# ML estimates for materials that may not exist

junction between Mg$_{0.75}$Hg$_{0.25}$Se and Al$_{0.625}$In$_{0.375}$Sb, coherently strained to (110)-oriented GaSb by ML-HSE06 + SOC (remark: this method failed a lab check) → valence band discontinuity ΔE$_v$ (positive if higher in Hg$_{0.25}$Mg$_{0.75}$Se) -1.78 eV
Nb3VNiIrS6 (P4mm) by ML-r2SCAN+rVV10 (remark: without LO-TO splitting) → highest optical phonon frequency at Γ 420 cm-1
Ge$_{35}$Si$_{20}$Se$_{45}$ glass by ML-r2SCAN+D3 (remark: a learned potential made the glass) → per-atom formation energy -0.11 eV/atom
Ga$_6$As$_{28}$Te$_{66}$ glass by ML-HSE06 (remark: a learned potential made the glass) → estimated band gap excluding tail states 1.29 eV
manganese niobium bismuth selenide Mn$_2$Nb$_3$BiSe$_{11}$ (P2$_1$/m) by ML-r²SCAN → resistivity ρ at 300 K 225 μΩ-cm
junction between In$_{0.3125}$Al$_{0.6875}$As$_{0.1875}$Sb$_{0.8125}$ and InP$_{0.5}$As$_{0.5}$, coherently strained to (001)-oriented GaSb by ML-HSE06 + SOC (remark: this method failed a lab check) → conduction band discontinuity ΔE$_c$ (positive if higher in InAs$_{0.5}$P$_{0.5}$) -1.13 eV
junction between SrHfO$_3$ and LaScO$_3$, coherently strained to (001)-oriented SrHfO$_3$ by an ML model of a dielectric-dependent hybrid + SOC (remark: this method failed a lab check) → conduction band discontinuity ΔE$_c$ (positive if higher in LaScO$_3$) 0.23 eV
(Sc,W)O$_x$-inserted amorphous SiO$_2$/HfO$_2$ (inserted cations: 50% Sc, 50% W) by ML-r²SCAN (remark: a learned potential made the glass; this method failed a lab check; the HfO2 is largely crystalline) → ΔV$_{th}$ -0.140 V
NCo3 (Immm), (112) surface by ML-r²SCAN → electron work function 4.89 eV
33.3Al$_2$O$_3$·58.2SiO$_2$·8.5Y$_2$O$_3$ glass by ML-r²SCAN (remark: a learned potential made the glass) → estimated electronic band gap taking tail states into account 4.51 eV
Ge2WO6 (Cc) by ML-DD-RSH-CAM → estimated band gap E$_g$ 2.52 eV
ZnSiTeO$_6$ (P312), Y$_\text{Zn}$ by ML-r2SCAN with HSE06 band edges (remark: further charges may be stable) → (0/1+) charge transition level above the VBM 4.25 eV
HfIr$_3$ deposited on In$_2$AsP(110) by ML-r²SCAN → interfacial energy 0.73 J m-2
magnesium mercury sulfide Mg$_5$Hg$_3$S$_{16}$ (R-3) by ML-r2SCAN+rVV10 → shear modulus 27.1 GPa
strontium palladium neptunium oxide SrPdNpO$_6$ (P-31c), (10-11) surface plane, from the bulk band edges by ML-r²SCAN → IP 6.30 eV
ScSb deposited on InP(100) by ML-r2SCAN with HSE06 band edges (remark: this method failed a lab check) → barrier height Φ$_{Bn}$ 0.22 eV